ML estimates for possibly hypothetical materials (not simulated directly)

BaSrAg2Te2F2 [P4mm], silver-site dysprosium by ML-r2SCAN with HSE06 band edges (remark: further charges may be stable; 4f levels left out) → E(1+/0) - E_VBM 1.84 eV
NiPtP4 [P21/c] by ML-r²SCAN → predicted bandgap 0.08 eV
Sc2Ti2N3 [R-3m] by ML-r²SCAN → B0 192 GPa
Y6IrTe5 [C2/m] by ML-r2SCAN+rVV10 → shear modulus 33.5 GPa
Ba3Ge2As4 [C2/c] by ML-r2SCAN and r2SCAN+rVV10 → static k value 17.9
fcc Au(100)/cubic SrS(100) junction by ML-r2SCAN+rVV10 (remark: this method failed a lab check) → work of separation 0.95 J/m^2
(510) ordered In0.2Al0.8P surface [Cmc21] by ML-r²SCAN → surface energy 0.88 J/m^2
Th3Sc2C [P63/mmc] by ML-r²SCAN (remark: without LO-TO splitting) → highest Γ-point phonon frequency 367 cm^-1